Surrogate-model predictions for known or invented materials.

compound  space group  theory  normalized volume derivative of the magnetic moment, (V/M)(dM/dV)
CoGeTeO6  P-31c  ML-r²SCAN+U  0.0
InSbMoO₆  P-31c  ML-r²SCAN+U  0.1
CuCrIn₂Se₆  C2  ML-r²SCAN+rVV10  0.4
Ni4Pd  Immm  ML-r2SCAN meta-GGA  0.7
LiSc3TlInCo  P-62m  ML-r2SCAN meta-GGA  2.0
BeFeNiZn  Pmmm  ML-r2SCAN meta-GGA  0.8
La₄AlNi₂Ir₂Rh₆  C2/m  ML-r2SCAN meta-GGA  4.7
Zr₇Co₃Ni₄Sb₇  I4/mmm  ML-r2SCAN meta-GGA  2.9
BeMoF₆  C2/m  ML-r²SCAN+U  0.0
CoZrCr₂Se₆  R3  ML-r2SCAN meta-GGA  0.6
SrMn₃FeCuS₈  R3m  ML-r2SCAN meta-GGA  0.5
PdVTe₄  P3  ML-r²SCAN+rVV10  0.7
SiCo₆Al₅  Cmmm  ML-r2SCAN meta-GGA  3.6
Ba₂Co(SeO₃)₃  P-1  ML-r²SCAN+U  0.0
Cr₂VTe₆  P4/mmm  ML-r²SCAN+U  0.5
Co₃Ga₂O₂  R-3m  ML-r2SCAN meta-GGA  1.8
Mn₄Co₈Al₃Ge  R-3m  ML-r2SCAN meta-GGA  0.8
Zr2Al4Ga2Fe6Ni7  Pmmm  ML-r2SCAN meta-GGA  1.1
La₂CoO₄  I4/mmm  ML-r²SCAN+U  0.1
RbCo(HCO₂)₃  P1  ML-r²SCAN+U  0.0
Y₃Ti₁₂Mn₃Co₁₆  C2  ML-r2SCAN meta-GGA  1.5
K₂Fe₁₄As₆O₃₁  Pmc2₁  ML-r²SCAN+U  0.1
II-Ni₄Nb₂O₉  -  ML-r²SCAN+U  0.1
Mn2GaCr3O8  R-3m  ML-r²SCAN+U  0.2
Ca₃La₂MoIr  C2/m  ML-r2SCAN meta-GGA  1.2
YIrRuSi₂  I-4m2  ML-r2SCAN meta-GGA  2.6
CrSb₂O₆(SO₄)₂  R-3  ML-r²SCAN+U  0.2
LaMgV₁₂P₈  P3  ML-r2SCAN meta-GGA  7.8
Sc₆In₂NiAg₂Pd  P2/c  ML-r2SCAN meta-GGA  1.2
NbCoAs  Pnma  ML-r2SCAN meta-GGA  1.9
Sr2GdNbO6  I4/m  ML-r2SCAN meta-GGA  0.0